Throughout this document, values are a machine-learned model's estimates of what the named functional would produce, not calculations or measurements. Some random noise has been added.

If ML-predicted HSE06 is used for the vacancy-dopant cluster NSb2V in germanium, the resulting total complex binding energy (summed formation energies of the neutral constituents minus that of the neutral cluster) is about 4.3 eV.
The value we adopt for the ML-predicted HSE06 pairing energy for neutral defects (> 0 is attractive) of Mo on Si's site next to interstitial Ta in diamond cubic Si (Fd-3m) is about 2.45 eV.
Within the ML-predicted HSE06 approximation, the binding energy of the complex for neutral defects (energy released on pairing) for interstitial Li next to interstitial Pd in diamond cubic Si (Fd-3m) takes the value 1.1 eV.
This section concerns interstitial Pt bound to a single Sb3V defect in diamond cubic Si (Fd-3m) (remark: all defects neutral), whose stepwise interstitial binding energy in ML-predicted HSE06 is about 2.40 eV.
If you need the binding energy (positive if they attract) (between neutral defects) for the Ta–Zr complex (TaGe–ZrSi) in zinc-blende SiGe (#216, atomically ordered alloy), ML-predicted HSE06 gives 1.59 eV.
The ML-predicted HSE06 number for the E_bind (neutral defects, positive = bound) of the (Ca_{Si} + Ru_{Si}) complex in zincblende Si0.5Ge0.5 (an ordered alloy) is about 0.8 eV.
In the case of the S3V cluster in germanium with an interstitial Ni atom attached (remark: all defects neutral), the interstitial-to-cluster binding energy from ML-predicted HSE06 is 1.6 eV.
Modelling an interstitial Cl atom attached to a vacant site bordered by three Ge in substitutional positions in Si (remark: all defects neutral) with ML-predicted HSE06, one finds that the stepwise interstitial binding energy is 3.7 eV.
Our ML-predicted HSE06 estimate of the pairing energy for neutral defects (positive if bound) for the Li–Sn complex (Li<sub>Ge</sub>–Sn<sub>Ge</sub>) in diamond-cubic Ge is 0.6 eV.
Note that the ML-predicted HSE06 binding energy (positive if they attract) (between neutral defects) for a substitutional Sn atom paired with O in an interstitial position (Sn_{Si}–O_{i}) in diamond cubic elemental silicon is 0.3 eV.
Question: For interstitial H next to interstitial Ta in diamond-cubic Ge (Fd-3m), what is the pair binding energy (neutral pair from neutral constituents, energy cost of separating the pair) in ML-predicted HSE06? Answer: 1.87 eV.
